Surrogate-model predictions

{"formula": "Sr(001) deposited on C54-type TiSi2(010)", "xc": "ML-r2SCAN+rVV10", "remark": "this method has passed no lab check, and failed one on pairs that react", "interfacial cleavage energy [J/m2]": 1.83}
{"formula": "cubic AlP(110)/tetragonal BaTiO3(110) junction", "xc": "ML-r2SCAN+rVV10", "work of separation (WoS) [J/m2]": 1.79}
{"formula": "cubic MgPd(110)/cubic TiW(100) [bcc (100)] junction", "xc": "ML-r2SCAN+rVV10", "work of separation (WoS) [J/m2]": 3.06}
{"formula": "hexagonal Nb3Te4(10-10)/cubic HoTl(100) junction", "xc": "ML-r2SCAN+rVV10", "work of separation (WoS) [J/m2]": 2.18}